Estimates, from a fitted model

For each compound: ML-estimated static dielectric constant ε(0); ML-estimated rigidity [GPa]; ML-estimated Young's modulus [GPa]; ML-estimated bulk modulus [GPa]; ML-estimated mean atomic volume [Å³]
BiTa₀.₆Nb₀.₄Cu₀.₀₀₇V₀.₀₀₆O₄.₀₂₂ = 73 53 130 99 13.63
PrBO₃ = 14 55 140 120 12.10
PbSiTeO₆ = 20 53 139 117 13.10
I-42d MgSnP2 = 11 28.3 74 63 24.7
Cm Sr4PrIn3O10 = 18 47.4 123 112 15.39
P-3m1 Sr5Sb0.76I3.24O15 = 12 28.2 72 57 16.01
Sr₄ScSm₃O₁₀ = 21 61 152 112 15.63
SrHf₀.₅₃Ti₀.₄₇O₃ = 58 101 251 157 12.83